formula  space group  case  method  remark  result
Ge1 S2  I41/acd, tetragonal  aluminum substituting for germanium, under the most favorable growth conditions for the defect  ML-r2SCAN+rVV10 with HSE06 band edges  further charges may be stable  formation energy with the Fermi level at midgap 0.3 eV
O7 Ti1 W1 Zr1  P21/c, monoclinic  zirconium antisite on the tungsten site  an ML model of the study of a defect (r2SCAN, against HSE06's band edges, with one trapped carrier's self-interaction removed)  further charges may be stable  energy of formation of the defect with the Fermi energy at the gap centre, in the growth limit that favours it 2.5 eV
MgIn2SnO6  R3  Mg on Sn's site  an ML model of the study of a defect (r2SCAN, against HSE06's band edges)  further charges may be stable  energy of formation of the defect with the Fermi energy at the gap centre, in the growth limit that favours it 3.1 eV
Ag1 Bi2 Br1 S3  P21/m, monoclinic  tin substituting for bismuth, under the most favorable growth conditions for the defect  ML-r2SCAN+rVV10 with HSE06 band edges  further charges may be stable  formation energy with the Fermi level at midgap 0.6 eV
O6 Sc3 Y1  Ia-3, cubic  magnesium substituting for scandium, under the most favorable growth conditions for the defect  ML-r2SCAN with HSE06 band edges  further charges may be stable  formation energy with the Fermi level at midgap 0.1 eV
S2 Ti1  P-3m1, trigonal  bismuth substituting for titanium, under the most favorable growth conditions for the defect  ML-r2SCAN+rVV10 with HSE06 band edges  further charges may be stable  formation energy with the Fermi level at midgap 1.4 eV
Sc2 Te3  Fddd, orthorhombic  cobalt substituting for scandium, under the most favorable growth conditions for the defect  ML-r2SCAN+rVV10 with HSE06 band edges  further charges may be stable  formation energy with the Fermi level at midgap 1.0 eV
Ge3 K2 Mg1 Na4 S4 Te6  P-1, triclinic  yttrium substituting for sodium  an ML model of the study of a defect (r2SCAN, against HSE06's band edges)  further charges may be stable  energy of formation of the defect with the Fermi energy at the gap centre, in the growth limit that favours it 1.7 eV
CoBa3As2Na2  P21212  Co vacancy, in the growth that favours it most  ML-r2SCAN+rVV10 with HSE06 band edges  further charges may be stable  formation energy with the Fermi level at midgap 0.6 eV
CeO2  Fm-3m  Ta on Ce's site, in the growth that favours it most  ML-r2SCAN with HSE06 band edges  further charges may be stable  formation energy with the Fermi level at midgap 0.0 eV
CaMgSb3O2N5  P21/c  F on O's site, in the growth that favours it most  ML-r2SCAN with HSE06 band edges  further charges may be stable  formation energy with the Fermi level at midgap 0.4 eV
Li2Ag2TiS4  I-42m  S vacancy, in the growth that favours it most  ML-r2SCAN+rVV10 with HSE06 band edges  further charges may be stable  formation energy with the Fermi level at midgap 2.7 eV
Be3 N4 W1  Pmn21, orthorhombic  copper interstitial defect  an ML model of the study of a defect (r2SCAN, against HSE06's band edges)  further charges may be stable  energy of formation of the defect with the Fermi energy at the gap centre, in the growth limit that favours it 3.1 eV
Hg1 Mg3 Se4  P-43m, cubic  interstitial magnesium, under the most favorable growth conditions for the defect  ML-r2SCAN+rVV10 with HSE06 band edges  further charges may be stable  formation energy with the Fermi level at midgap 1.2 eV
CdZnSi2P4  I-4  interstitial Ni  an ML model of the study of a defect (r2SCAN, against HSE06's band edges)  further charges may be stable  energy of formation of the defect with the Fermi energy at the gap centre, in the growth limit that favours it 1.5 eV
Ag4CdP12  P21/c  Li on Cd's site  an ML model of the study of a defect (r2SCAN, against HSE06's band edges, with one trapped carrier's self-interaction removed)  further charges may be stable  energy of formation of the defect with the Fermi energy at the gap centre, in the growth limit that favours it 0.0 eV
SmYGe2Se7  F222  Nd on Ge's site, in the growth that favours it most  ML-r2SCAN with HSE06 band edges  further charges may be stable  formation energy with the Fermi level at midgap 2.0 eV
As4 S3  Pnma, orthorhombic  chlorine substituting for sulfur  an ML model of the study of a defect (r2SCAN+rVV10, against HSE06's band edges)  further charges may be stable  energy of formation of the defect with the Fermi energy at the gap centre, in the growth limit that favours it 1.2 eV
La2 O4  C2/m, monoclinic  sulfur substituting for oxygen  an ML model of the study of a defect (r2SCAN, against HSE06's band edges)  further charges may be stable  energy of formation of the defect with the Fermi energy at the gap centre, in the growth limit that favours it 2.8 eV
Mg4 S1 Se3  P-43m, cubic  sulfur antisite on the selenium site, under the most favorable growth conditions for the defect  ML-r2SCAN+rVV10 with HSE06 band edges  further charges may be stable  formation energy with the Fermi level at midgap 0.1 eV
Ca3Ge4  P63/m  Al on Ge's site, in the growth that favours it most  ML-r2SCAN with HSE06 band edges  further charges may be stable  formation energy with the Fermi level at midgap 0.7 eV
Ge7 Si25  P1, triclinic  gallium substituting for germanium, under the most favorable growth conditions for the defect  ML-r2SCAN with HSE06 band edges  further charges may be stable  formation energy with the Fermi level at midgap 0.3 eV
Bi2WO6  Aea2  F on O's site  an ML model of the study of a defect (r2SCAN, against HSE06's band edges)  further charges may be stable  energy of formation of the defect with the Fermi energy at the gap centre, in the growth limit that favours it -0.8 eV
Cu1 Sr1 Te3 Y1  Cmcm, orthorhombic  copper-site vacancy, under the most favorable growth conditions for the defect  ML-r2SCAN+rVV10 with HSE06 band edges  further charges may be stable  formation energy with the Fermi level at midgap 0.0 eV